Ba2Sr4Ag6Te4F11 in P63/m was studied in ML-r2SCAN, where its estimated energy band gap equals 0.00 eV.